The following values are all machine-learning estimates of the named functional's results, rather than calculations or measurements. Some random noise has been added.

The ML-estimated HSE06 hybrid DFT functional places the E$_{b}$ (neutral defects, positive means attraction) for W on Zn's site next to interstitial Nb in zinc-blende ZnS (F-43m) at 2.98 eV.
This section concerns vanadium on Al's site next to interstitial Ni in rhombohedral LaAlO3 (R-3c), whose binding energy (positive if they attract) (between neutral defects) in ML-estimated HSE06 hybrid DFT is about 1.08 eV.
Using ML-estimated HSE06 hybrid DFT, we find that the binding energy (positive if they attract) (between neutral defects) for F on O's site next to Re on Be's site in wurtzite BeO (P63mc) is about 0.8 eV.
The ML-estimated HSE06 hybrid DFT prediction for the pair binding energy (neutral charge states, negative if unbound) of a complex of the H adatom and an empty Te lattice site at nearest-neighbour separation in 1L MoTe₂ is 1.8 eV.
The value we adopt for the ML-estimated HSE06 hybrid DFT binding energy (neutral defects, positive if bound) of substitutional carbon on the gallium site complexed with the silver interstitial in wurtzite gallium(III) nitride (P6$_3$mc) is 3.2 eV.
The value we adopt for the ML-estimated HSE06 hybrid DFT binding energy of the complex (energy released on pairing) for neutral pair from neutral constituents of S substituting for O paired with the H interstitial in anatase (TiO2) is 0.3 eV.
In the case of the nitrogen vacancy neighboring a niobium-on-silicon substitution (V_N–Nb_Si) in beta-Si3N4, the binding energy (positive if they attract) (between neutral defects) from ML-estimated HSE06 hybrid DFT is 2.5 eV.
Question: For interstitial Fe next to interstitial Li in alpha-quartz GeO2 (P3121), what is the pair binding energy (neutral defects, isolated defects minus complex) in ML-estimated HSE06 hybrid DFT? Answer: 1.18 eV.
In ML-estimated HSE06 hybrid DFT, the pair binding energy (energy released on pairing) for neutral defects associated with Co on Ge's site next to P on O's site in rutile GeO2 (P42/mnm) is 1.8 eV.
The ML-estimated HSE06 hybrid DFT value of the binding energy (positive if they attract) (between neutral defects) for a Fe–N defect pair (Fe_i–N_i) in wurtzite BeO (P63mc, hexagonal) is 5.6 eV.
The binding energy of the complex (neutral defects, positive = bound) that ML-estimated HSE06 hybrid DFT assigns to the Ru-Pt pair (Ru(i)–Pt(i)) in sinoite (disilicon dinitride oxide) is about 2.3 eV.
Next is the (Vac_O–Cr_i) defect complex in alpha-alumina (R-3c, rhombohedral), where ML-estimated HSE06 hybrid DFT puts the E_bind (> 0 is attractive) for neutral pair from neutral constituents at 3.7 eV.
The ML-estimated HSE06 hybrid DFT data give the Eb (neutral pair from neutral constituents, > 0 is attractive) for the V_S–Al_i center in tungstenite (tungsten disulphide) (P63/mmc) as 1.38 eV.
The ML-estimated HSE06 hybrid DFT functional places the complex binding energy (positive if bound) for neutral pair from neutral constituents for interstitial Ni next to interstitial vanadium in theta-Al2O3 (C2/m) at 0.8 eV.
We report the ML-estimated HSE06 hybrid DFT pair binding energy (isolated defects minus complex) for neutral defects for an iron-on-gallium substitution complexed with an interstitial lithium atom (Fe(Ga)–Li(i)) in zinc-blende gallium antimonide (F-43m) as 0.5 eV.
Density functional theory with ML-estimated HSE06 hybrid DFT puts the binding energy (positive if they attract) (between neutral defects) for an In-on-La substitution paired with vanadium in an interstitial position in hexagonal lanthana (P-3m1) at about 2.5 eV.
In the ML-estimated HSE06 hybrid DFT description of the (Bi_O + Cr_i) complex in α-quartz GeO2 (P3_121), the Eb for neutral pair from neutral constituents (positive = bound) is 2.2 eV.
In the case of a Cl–Sn defect pair (Cl_As–Sn_In) in CuAu-type InGaAs2 (ordered alloy structure), the pair binding energy for neutral defects (energy released on pairing) from ML-estimated HSE06 hybrid DFT is 0.3 eV.
